Output of a DFT surrogate for known or invented materials (not first-principles results):

ML-HSE06 + SOC predicts that the In₀.₁₈₇₅Al₀.₁₈₇₅Ga₀.₆₂₅As/In₀.₅Al₀.₅As₀.₇₅P₀.₂₅ heterojunction, (110) orientation, at the in-plane lattice constant of InP (remark: this method failed a lab check) has a valence band discontinuity ΔE_v (positive if higher in the first layer) of 0.33 eV.
ML-HSE06 + SOC predicts that In0.125Al0.875N/In0.125Al0.75Ga0.125N on GaN(0001) (remark: this method failed a lab check) has a valence band discontinuity ΔE_v (positive if higher in the first layer) of -0.09 eV.
ML-HSE06 + SOC gives the Al₀.₄₃₇₅Ga₀.₅₆₂₅N/In₀.₁₈₇₅Al₀.₄₃₇₅Ga₀.₃₇₅N heterojunction, (0001) orientation, at the in-plane lattice constant of GaN (remark: this method failed a lab check) a valence band discontinuity ΔE_v (positive if higher in the first layer) of -0.21 eV.
ML-HSE06 + SOC gives the In₀.₅Ga₀.₅P/In₀.₃₁₂₅Al₀.₆₈₇₅As heterojunction, (001) orientation, at the in-plane lattice constant of GaAs (remark: this method failed a lab check) a valence band discontinuity ΔE_v (positive if higher in the first layer) of -0.25 eV.
ML-HSE06 + SOC predicts that the AlSb/In₀.₅₆₂₅Ga₀.₄₃₇₅As heterojunction, (110) orientation, at the in-plane lattice constant of InAs (remark: this method failed a lab check) has a valence band discontinuity ΔE_v (positive if higher in the first layer) of 0.15 eV.
ML-HSE06 + SOC predicts that the InAs₀.₄₃₇₅P₀.₅₆₂₅/Al₀.₆₂₅Ga₀.₃₇₅As₀.₅Sb₀.₅ heterojunction, (001) orientation, at the in-plane lattice constant of In₀.₆₂₅Ga₀.₃₇₅As₀.₄₃₇₅P₀.₅₆₂₅ (remark: this method failed a lab check) has a valence band discontinuity ΔE_v (positive if higher in the first layer) of -0.31 eV.
ML-HSE06 + SOC gives GaAs0.625P0.375/GaAs0.5625Sb0.4375 on AlAs0.5625P0.4375(001) (remark: this method failed a lab check) a valence band discontinuity ΔE_v (positive if higher in the first layer) of -0.83 eV.
ML-HSE06 + SOC predicts that Si0.1875Ge0.8125/Si0.96875Ge0.03125 on Ge(110) (remark: this method failed a lab check) has a valence band discontinuity ΔE_v (positive if higher in the first layer) of 0.42 eV.
ML-HSE06 + SOC gives the Si₀.₂₅Ge₀.₇₅/Si₀.₁₅₆₂₅Ge₀.₈₄₃₇₅ heterojunction, (110) orientation, at the in-plane lattice constant of Ge (remark: this method failed a lab check) a valence band discontinuity ΔE_v (positive if higher in the first layer) of -0.06 eV.
ML-HSE06 + SOC predicts that GaAs/In0.4375Al0.5625As0.375P0.625 on InP(001) (remark: this method failed a lab check) has a valence band discontinuity ΔE_v (positive if higher in the first layer) of 0.61 eV.
ML-HSE06 + SOC predicts that the In₀.₈₁₂₅Ga₀.₁₈₇₅As/In₀.₃₁₂₅Al₀.₆₈₇₅As₀.₅₆₂₅Sb₀.₄₃₇₅ heterojunction, (001) orientation, at the in-plane lattice constant of In₀.₆₂₅Al₀.₃₇₅As (remark: this method failed a lab check) has a valence band discontinuity ΔE_v (positive if higher in the first layer) of -0.09 eV.
ML-HSE06 + SOC gives In0.5Ga0.5P/MgS0.6875Se0.3125 on InP(001) (remark: this method failed a lab check) a valence band discontinuity ΔE_v (positive if higher in the first layer) of 1.65 eV.